AgCuSe (copper silver selenide) in C2/m, #12; ML-DFT-r2SCAN; resistivity times mean free path: 286 ×10⁻¹⁶ Ω m²
Nb1 O8 S2 Se1 Sn10 in I4/mmm, #139; ML-r2SCAN+rVV10; resistivity times mean free path: 74 ×10⁻¹⁶ Ω m²
Ge4 Ni2 Si1 in C2/m, #12; ML-DFT-r2SCAN; resistivity times mean free path: 17.7 ×10⁻¹⁶ Ω m²
Zr9Mn9Cu6Pd2 in P4/m; ML-DFT-r2SCAN; resistivity times mean free path: 27.8 ×10⁻¹⁶ Ω m²
C2 Ga1 Rh5 Y2 in I4mm, #107; ML-DFT-r2SCAN; resistivity times mean free path: 27.2 ×10⁻¹⁶ Ω m²
Al1 Co6 Fe6 Rh2 Zn1 in P4/mmm, #123; ML-DFT-r2SCAN; resistivity times mean free path: 14.0 ×10⁻¹⁶ Ω m²
Ag3 Au16 Mo9 Y4 in R-3m, #166; ML-DFT-r2SCAN; resistivity times mean free path: 23.8 ×10⁻¹⁶ Ω m²
LuPdSb in P1; ML-DFT-r2SCAN; resistivity times mean free path: 327 ×10⁻¹⁶ Ω m²
Zr5TiPd4 in P4/mmm; ML-DFT-r2SCAN; resistivity times mean free path: 12.9 ×10⁻¹⁶ Ω m²
La4 Pt3 Rh4 Si2 Sn3 in C2/m, #12; ML-DFT-r2SCAN; resistivity times mean free path: 23.6 ×10⁻¹⁶ Ω m²
Au1 Ga1 Nb1 Zn1 in Pmmm, #47; ML-DFT-r2SCAN; resistivity times mean free path: 15.1 ×10⁻¹⁶ Ω m²
C3 Ga3 Ti4 V2 in C2/c, #15; ML-DFT-r2SCAN; resistivity times mean free path: 22.6 ×10⁻¹⁶ Ω m²
Ag1 Mo9 Rh2 in P4/mmm, #123; ML-DFT-r2SCAN; resistivity times mean free path: 10.9 ×10⁻¹⁶ Ω m²
PrNi12Ga6 in Cmc21; ML-DFT-r2SCAN; resistivity times mean free path: 21.7 ×10⁻¹⁶ Ω m²
Cr5 Cu2 O1 in I4/mcm, #140; ML-DFT-r2SCAN; resistivity times mean free path: 36.9 ×10⁻¹⁶ Ω m²
Cr5 Hf2 Pt1 in Pbam, #55; ML-DFT-r2SCAN; resistivity times mean free path: 23.9 ×10⁻¹⁶ Ω m²
Ag3 Hf2 Pd5 Sb4 Sr2 in Immm, #71; ML-DFT-r2SCAN; resistivity times mean free path: 33.5 ×10⁻¹⁶ Ω m²
SrSb2 in C2/m; ML-DFT-r2SCAN; resistivity times mean free path: 62.1 ×10⁻¹⁶ Ω m²
Cs3InSb2O9 in P-3m1; ML-DFT-r2SCAN; resistivity times mean free path: 57.4 ×10⁻¹⁶ Ω m²
Ca1 Ir2 Ni1 Pd1 in I-4m2, #119; ML-DFT-r2SCAN; resistivity times mean free path: 14.0 ×10⁻¹⁶ Ω m²
Mg2 Nb17 Os6 Sc2 W3 in P-4m2, #115; ML-DFT-r2SCAN; resistivity times mean free path: 18.7 ×10⁻¹⁶ Ω m²
Nb1 Sn2 Ti1 in Pmm2, #25; ML-DFT-r2SCAN; resistivity times mean free path: 22.4 ×10⁻¹⁶ Ω m²
Pd1 Rh2 Y4 in R-3m, #166; ML-DFT-r2SCAN; resistivity times mean free path: 17.2 ×10⁻¹⁶ Ω m²
Ag14 Au9 Ga4 Pd1 in P6₃/mcm, #193; ML-DFT-r2SCAN; resistivity times mean free path: 15.3 ×10⁻¹⁶ Ω m²